ML estimates for known or invented materials

Calculations on the point defect N$_{\mathrm{Te}}$ in monoclinic CdAg$_{2}$SiTe$_{2}$Se$_{2}$ in #5 (optimal growth conditions for forming the defect) with ML-r2SCAN+rVV10 with HSE06 band edges (remark: further charges may be stable) yield a defect formation energy at mid-gap of 3.2 eV.

With ML-r2SCAN+rVV10 with HSE06 band edges, we obtain for the point defect V$_{\mathrm{In}}$ in cubic InP (indium phosphide) in #216 (optimal growth conditions for forming the defect) (remark: further charges may be stable) a defect formation energy at mid-gap of 2.7 eV.

With ML-r2SCAN with HSE06 band edges, we obtain for the point defect V$_{\mathrm{Te}}$ in orthorhombic AuYBaTe$_{3}$ in #62 (optimal growth conditions for forming the defect) (remark: further charges may be stable) a defect formation energy at mid-gap of 1.9 eV.

Calculations on the point defect Pb$_{\mathrm{Bi}}$ in tetragonal Bi$_{2}$SmO$_{4}$Br in #123 with an ML model of the study of a defect (r2SCAN, against HSE06's band edges) (remark: further charges may be stable) yield a ΔE$_{f}$ of the defect at midgap under optimal growth conditions for its formation of 0.4 eV.

Calculations on F on O's site in CsHfVO5 in Pna21 with an ML model of the study of a defect (r2SCAN, against HSE06's band edges) (remark: further charges may be stable) yield a ΔE$_{f}$ of the defect at midgap under optimal growth conditions for its formation of -0.5 eV.

Calculations on the point defect O$_{\mathrm{i}}$ in rhombohedral Al$_{8}$Bi$_{3}$La$_{5}$O$_{24}$ in #146 (optimal growth conditions for forming the defect) with ML-r2SCAN with HSE06 band edges (remark: further charges may be stable) yield a defect formation energy at mid-gap of 2.4 eV.

With ML-r2SCAN+rVV10 with HSE06 band edges, we obtain for the point defect K$_{\mathrm{i}}$ in orthorhombic Sr$_{3}$P$_{4}$ in #43 (optimal growth conditions for forming the defect) (remark: further charges may be stable) a defect formation energy at mid-gap of 1.6 eV.

With ML-r2SCAN with HSE06 band edges, we obtain for the point defect Zr$_{\mathrm{Y}}$ in hexagonal yttrium indium oxide in #185 (optimal growth conditions for forming the defect) (remark: further charges may be stable) a defect formation energy at mid-gap of -0.7 eV.

Calculations on the point defect Zn$_{\mathrm{In}}$ in rhombohedral In$_{2}$O$_{3}$ (indium oxide) in #167 (optimal growth conditions for forming the defect) with ML-r2SCAN with HSE06 band edges (remark: further charges may be stable) yield a defect formation energy at mid-gap of 1.9 eV.

With an ML model of the study of a defect (r2SCAN, against HSE06's band edges), we obtain for the point defect Cu$_{\mathrm{i}}$ in monoclinic ZnCa$_{2}$O$_{3}$ in #15 (remark: further charges may be stable) a ΔE$_{f}$ of the defect at midgap under optimal growth conditions for its formation of 2.3 eV.

Calculations on the point defect Li$_{\mathrm{Mg}}$ in monoclinic ZnMg$_{3}$O$_{4}$ in #8 with an ML model of the study of a defect (r2SCAN, against HSE06's band edges, with one trapped carrier's self-interaction removed) (remark: further charges may be stable) yield a ΔE$_{f}$ of the defect at midgap under optimal growth conditions for its formation of 0.6 eV.

Calculations on the point defect Tl$_{\mathrm{Bi}}$ in monoclinic Bi$_{2}$Ba$_{2}$O$_{5}$ in #14 with an ML model of the study of a defect (r2SCAN, against HSE06's band edges) (remark: further charges may be stable) yield a ΔE$_{f}$ of the defect at midgap under optimal growth conditions for its formation of 0.7 eV.

Calculations on the point defect H$_{\mathrm{i}}$ in monoclinic NpCu$_{2}$Ra$_{2}$S$_{5}$ in #12 (optimal growth conditions for forming the defect) with ML-r2SCAN+rVV10 with HSE06 band edges (remark: further charges may be stable) yield a defect formation energy at mid-gap of 1.4 eV.

Calculations on Ge on N's site in Al8PN7 in F-43m (in the growth that favours it most) with ML-r2SCAN with HSE06 band edges (remark: further charges may be stable) yield a defect formation energy at mid-gap of 4.7 eV.

With an ML model of the study of a defect (r2SCAN+rVV10, against HSE06's band edges), we obtain for the point defect F$_{\mathrm{Te}}$ in cubic HgMg$_{3}$Te$_{4}$ in #215 (remark: further charges may be stable) a ΔE$_{f}$ of the defect at midgap under optimal growth conditions for its formation of 1.7 eV.

Calculations on the point defect Fe$_{\mathrm{Ge}}$ in trigonal SrGeTeO$_{6}$ in #149 (optimal growth conditions for forming the defect) with ML-r2SCAN with HSE06 band edges (remark: further charges may be stable) yield a defect formation energy at mid-gap of 0.6 eV.

Calculations on the point defect Pt$_{\mathrm{Fe}}$ in tetragonal Zn$_{3}$FeSe$_{4}$ in #121 (optimal growth conditions for forming the defect) with ML-r2SCAN with HSE06 band edges (remark: further charges may be stable) yield a defect formation energy at mid-gap of 1.4 eV.

Calculations on the point defect Er$_{\mathrm{Ho}}$ in orthorhombic HoTaO$_{4}$ (holmium tantalate) in #47 with an ML model of the study of a defect (r2SCAN, against HSE06's band edges, with one trapped carrier's self-interaction removed) (remark: further charges may be stable) yield a ΔE$_{f}$ of the defect at midgap under optimal growth conditions for its formation of 0.1 eV.

Calculations on the point defect Fe$_{\mathrm{In}}$ in rhombohedral InScSe$_{2}$ in #160 (optimal growth conditions for forming the defect) with ML-r2SCAN+rVV10 with HSE06 band edges (remark: further charges may be stable) yield a defect formation energy at mid-gap of 1.1 eV.

With ML-r2SCAN with HSE06 band edges, we obtain for the point defect Li$_{\mathrm{Sr}}$ in orthorhombic Sr$_{2}$Si (distrontium silicide) in #62 (optimal growth conditions for forming the defect) (remark: further charges may be stable) a defect formation energy at mid-gap of 0.7 eV.

With ML-r2SCAN with HSE06 band edges, we obtain for the point defect Al$_{\mathrm{In}}$ in orthorhombic InSbTe in #62 (optimal growth conditions for forming the defect) (remark: further charges may be stable) a defect formation energy at mid-gap of 0.1 eV.

Calculations on the point defect Ge$_{\mathrm{Sb}}$ in cubic RhZrSb in #216 (optimal growth conditions for forming the defect) with ML-r2SCAN with HSE06 band edges (remark: further charges may be stable) yield a defect formation energy at mid-gap of -0.1 eV.

Calculations on the point defect Ga$_{\mathrm{In}}$ in monoclinic In$_{3}$Sc$_{2}$YSe$_{6}$ in #12 (optimal growth conditions for forming the defect) with ML-r2SCAN+rVV10 with HSE06 band edges (remark: further charges may be stable) yield a defect formation energy at mid-gap of 0.3 eV.

Calculations on interstitial H in MgAl2S4 in Pnma (in the growth that favours it most) with ML-r2SCAN with HSE06 band edges (remark: further charges may be stable) yield a defect formation energy at mid-gap of 1.7 eV.